Neural-network predictions for materials that may not exist:

hexagonal ZrB2(0001) deposited on monoclinic Lu2Si2O7(110) / ML-r2SCAN+rVV10 with HSE06 band edges (remark: this method failed a lab check) / Schottky barrier Φn: 1.39 eV
Y7Si8Ge16 [R-3m] / ML-DFT (PBEsol) / bulk modulus B: 81 GPa